Machine-learning estimates, not calculations

monoclinic Pt3Si(10-1) on a tetragonal PaAs2(001) substrate
functional: surrogate r2SCAN+rVV10
work of separation: 2.11 J m⁻²

β′-NbRu(101) on a tetragonal TaP(001) substrate
functional: surrogate r2SCAN+rVV10
work of separation: 4.87 J m⁻²

C15 YPt2(100) on a stannite Ag2ZnSnS4(001) substrate
functional: surrogate r2SCAN+rVV10
remark: this method failed a lab check: work of separation
work of separation: 2.19 J m⁻²

Fd-3m YIr2(110) on F-43m GaP(110)
functional: surrogate r2SCAN+rVV10
remark: this method failed a lab check: work of separation
work of separation: 3.03 J m⁻²

P63/mmc TaS2(0001) on F-43m ZnTe(111)A
functional: surrogate r2SCAN+rVV10
remark: this method failed a lab check: work of separation
work of separation: 0.35 J m⁻²

tetragonal Ni2B(101) on a cubic OsSi(110) substrate
functional: surrogate r2SCAN+rVV10
remark: this method failed a lab check: work of separation
work of separation: 4.65 J m⁻²

trigonal MgBe2N2(0001) on an orthorhombic SnS(100) substrate
functional: surrogate r2SCAN+rVV10
work of separation: 0.36 J m⁻²

hexagonal TiB2(10-12) on a tetragonal Y2BiO2(001) substrate
functional: surrogate r2SCAN+rVV10
work of separation: 2.71 J m⁻²

cementite-type Cr3C(011) on an orthorhombic HfSi(110) substrate
functional: surrogate r2SCAN+rVV10
work of separation: 4.39 J m⁻²

bcc W(100) on a hexagonal Co(10-11) substrate
functional: surrogate r2SCAN+rVV10
work of separation: 4.96 J m⁻²

Na(110) bonded to AlF3(11−20)
functional: surrogate r2SCAN+rVV10
remark: this method failed a lab check: a work of adhesion's change between two substrates
work of separation: 0.58 J m⁻²

fcc Al(111) on a TiSi2(010) [Fddd] substrate
functional: surrogate r2SCAN+rVV10
work of separation: 2.49 J m⁻²

P6/mmm AlB2(0001) on Pmc21 AlInN2(100) [wurtzite (11-20)]
functional: surrogate r2SCAN+rVV10
remark: this method failed a lab check: work of separation
work of separation: 2.49 J m⁻²

hexagonal MoSe2(0001) on a trigonal Pd3P2S8(0001) substrate
functional: surrogate r2SCAN+rVV10
work of separation: 0.13 J m⁻²

fcc Au(111) on a B2 HoMg(100) substrate
functional: surrogate r2SCAN+rVV10
work of separation: 3.28 J m⁻²

P63/mmc PtSn(10-10) on Fm-3m Rb2Te(111)
functional: surrogate r2SCAN+rVV10
remark: this method failed a lab check: work of separation
work of separation: 0.57 J m⁻²

Pa-3 PtP2(110) on C2/m Gd3BiO3(100)
functional: surrogate r2SCAN+rVV10
work of separation: 1.61 J m⁻²

L10 NbIr(101) on a trigonal Ta2C(01-11) substrate
functional: surrogate r2SCAN+rVV10
work of separation: 4.35 J m⁻²

I4/mmm In(110) on P-6m2 MoC(10-10)
functional: surrogate r2SCAN+rVV10
work of separation: 1.88 J m⁻²

α-Ti3SiC2(0001) on an orthorhombic HfSi(001) substrate
functional: surrogate r2SCAN+rVV10
work of separation: 3.53 J m⁻²

CsCl-type TbZn(100) on a hexagonal TaSi2(10-10) substrate
functional: surrogate r2SCAN+rVV10
work of separation: 3.54 J m⁻²

monoclinic Ni3Sn4(20-1) on a rhombohedral CuInO2(01-12) substrate
functional: surrogate r2SCAN+rVV10
remark: this method failed a lab check: work of separation
work of separation: 1.08 J m⁻²

hexagonal YGa2(10-11) on a hexagonal SrCuAs(0001) substrate
functional: surrogate r2SCAN+rVV10
remark: this method failed a lab check: work of separation
work of separation: 0.84 J m⁻²

fcc Rh(111) on a cubic Sc3InN(100) substrate
functional: surrogate r2SCAN+rVV10
work of separation: 4.22 J m⁻²

Na(110) on LaScO3(010) (orthorhombic perovskite structure)
functional: surrogate r2SCAN+rVV10
remark: this method failed a lab check: a work of adhesion's change between two substrates
work of separation: 1.08 J m⁻²

In(101) bonded to PbF2(110)
functional: surrogate r2SCAN+rVV10
remark: this method failed a lab check: a work of adhesion's change between two substrates
work of separation: 0.38 J m⁻²

orthorhombic NbB(111) on a rhombohedral PdCoO2(01-12) substrate
functional: surrogate r2SCAN+rVV10
work of separation: 3.14 J m⁻²

hexagonal Ni3N(11-21) on a CrB-type TaB(001) substrate
functional: surrogate r2SCAN+rVV10
work of separation: 4.96 J m⁻²

monoclinic Hf2Te(001) on an orthorhombic SrNb6O16(010) substrate
functional: surrogate r2SCAN+rVV10
remark: this method failed a lab check: work of separation
work of separation: 1.94 J m⁻²

Pm-3m CoGa(110) on P63/mmc Mg(0001)
functional: surrogate r2SCAN+rVV10
work of separation: 2.04 J m⁻²

Fddd TiSi2(001) on Fm-3m Cu(110)
functional: surrogate r2SCAN+rVV10
work of separation: 3.13 J m⁻²

hexagonal Nb3Te4(10-10) on a tetragonal CaHCl(001) substrate
functional: surrogate r2SCAN+rVV10
remark: this method failed a lab check: work of separation
work of separation: 0.32 J m⁻²